Surrogate-model predictions

* zinc-blende GaAs (space group F-43m), first-neighbour pair formed by Be on the Ga sublattice and F on the As sublattice: ML-HSE06 (remark: shallow levels aren't counted) transition level for +1/-1 relative to the VBM 0.99 eV
* ferroelectric orthorhombic HfO2, Ag atom occupying a Hf site next to a P atom occupying an O site: surrogate HSE06 (remark: shallow levels aren't counted) thermodynamic 0/-2 level above the valence band 3.21 eV
* rock-salt MgO, Zr at a site normally held by Mg and the Mg monovacancy side by side: ML-HSE06 (remark: shallow levels aren't counted) ε(0/-1) referenced to the valence band edge 5.58 eV
* wurtzite GaN (space group P63mc), Re at a Ga site paired with an extra, interstitial Li atom: surrogate HSE06 stabilization energy of the pair in Re_Ga(-1) + Li_i(+1) → Re_Ga–Li_i(0) 0.82 eV
* bulk hexagonal BN, complex of Be substituting for B and a single Sn atom replacing B at nearest-neighbour separation: estimated HSE06 (remark: shallow levels aren't counted) 0/-2 level below the conduction band minimum 1.25 eV
* GeO2, vacancy-assisted Te on O sites (with V_O) with charge +2, α-quartz: ML-predicted HSE06 rate-limiting migration barrier 3.18 eV
* rutile SnO2, Hf_Sn-V_Sn complex: ML-HSE06 (remark: shallow levels aren't counted) (+1/0) level measured from the valence band maximum 0.83 eV
* wurtzite AlN, B atom occupying an Al site next to a Ni interstitial: ML-predicted HSE06 binding energy (positive if they attract) (Fermi level at the valence band's top) 0.52 eV
* fluorite CeO2, complex of substitutional Ge on the Ce sublattice and Sc substituting for Ce: ML-HSE06 binding energy of the pair in charge state +2 0.6 eV
* wurtzite ZnO (space group P63mc), interstitial F atom and one Mg atom in place of a host Zn atom on neighbouring sites: ML-estimated HSE06 binding energy for E_F pinned at mid-gap 0.3 eV
* Al2O3, interstitially diffusing Fe carrying total charge 0, corundum: estimated HSE06 migration barrier 2.1 eV
* m-ZrO2, Mn atom at an interstitial site beside a vacant O site: ML-predicted HSE06 (remark: shallow levels aren't counted) +5/+4 ionization level above the VBM 1.55 eV
* zinc-blende InP (space group F-43m), N_P substitutional defect with substitutional Ga on the P site as its nearest neighbour: estimated HSE06 energy gain upon Ga_P(-1) + N_P(0) → Ga_P–N_P(-1) 0.26 eV
* zinc-blende BAs, F on As's site next to Sn on B's site: ML-estimated HSE06 (remark: shallow levels aren't counted) transition level above valence band (+1/0) 0.9 eV
* germanium, Mg on Ge's site next to O on Ge's site: ML-HSE06 binding energy of the complex formed via Mg_Ge(-2) + O_Ge(0) → Mg_Ge–O_Ge(-2) 1.66 eV
* 4H-SiC (space group P63mc), vanadium (V, which isn't a vacancy) on Si's site next to interstitial Li: ML-HSE (remark: shallow levels aren't counted) transition level ε(+1/0) measured from the VBM 1.37 eV